{"formula": "amorphous Si0.9Pr0.1O0.78N0.78 on 4H-SiC", "xc": "ML-r2SCAN with hybrid band edges", "remark": "a learned potential made the glass; this method failed a lab check; 4f levels left out", "electron tunneling barrier [eV]": 2.01}